Read every value below as a machine-learned estimate of what the stated method would give, not as a calculation or measurement. Some random noise has been added.

In the ML-DFT-HSE06 description of a pair made of a molybdenum interstitial defect and a scandium interstitial defect in zincblende zinc sulfide, the binding energy of the complex (energy cost of separating the pair) for neutral defects is 1.56 eV.
Note that the ML-DFT-HSE06 Eb (> 0 is attractive) for neutral defects for a defect pair of Fe at an interstitial site and Ag at an interstitial site in zinc-blende SiGe (alloy with ordered site occupancy) is about 0.31 eV.
The ML-DFT-r2SCAN segregation energy (negative when the best interface site is more stable than a site inside the semiconductor) for molybdenum at an interstitial site at the buried interface of Sc-covered Si(001) (remark: an idealized interface) is about -2.2 eV.
For a vacancy–nickel defect pair (V_N–Ni_N) in sinoite (disilicon dinitride oxide), we find the ML-DFT-HSE06 binding energy (positive if they attract) (between neutral defects) to be 1.7 eV.
Result for a tellurium–oxygen defect pair (Te(C)–O(C)) in 3C-silicon carbide, ML-DFT-HSE06 level, binding energy Eb (positive means attraction) for neutral pair from neutral constituents: about 1.2 eV.
Based on ML-DFT-HSE06, the binding energy (positive if they attract) (between neutral defects) for interstitial C next to interstitial Cr in ceria (CeO2) (Fm-3m) is estimated at 2.8 eV.
The segregation energy (dopant energy at the best interface site minus that inside the semiconductor) that ML-DFT-r2SCAN assigns to an extra zirconium atom between lattice sites at the interface of Si(111) with an overlayer of Ni3Ge (remark: an idealized interface) is -1.91 eV.
We consider the TiN(001)/Mo2C(111) stack with 1.4e15 manganese atoms per square centimetre between the layers (remark: not checked against measurements), for which the ML-DFT-r2SCAN relaxed film-substrate work of separation is 3.8 J m-2.
For the solute segregation energy (energy with the dopant at its preferred interface site less that with it in the semiconductor) of the chromium interstitial where Ca5Ge3 (relaxed from COD 1525750) meets SiGe(001) (remark: an idealized interface), ML-DFT-r2SCAN yields about -0.54 eV.
The interfacial dopant segregation energy that ML-DFT-r2SCAN assigns to Ta2Co on Si(001) with bismuth substituting for Si at the interface (remark: an idealized interface) is about -1.1 eV.
At the ML-DFT-r2SCAN level, the best-site segregation energy (interface minus semiconductor interior) for the Hf_i defect at the plane of contact between Nb and Si(110) (remark: an idealized interface) is -2.7 eV.
Our ML-r²SCAN+rVV10 estimate of the impurity-modified work of separation for the Ir(001)/TiN(001) boundary decorated with 5.0e14 carbon atoms per square centimetre (remark: this method has passed no lab check, and failed one on pairs that react) is 2.31 J m-2.
With the ML-DFT-r2SCAN functional, the segregation energy per atom (most stable interface position minus a position inside the semiconductor) for an extra chromium atom between lattice sites at the interface of Ga on SiGe(001) (remark: an idealized interface) works out to -1.93 eV.
ML-DFT-r2SCAN predicts the best-site segregation energy for interstitial chlorine at an interface site in the GdSi/Ge(110) stack (remark: an idealized interface) to be about -5.4 eV.
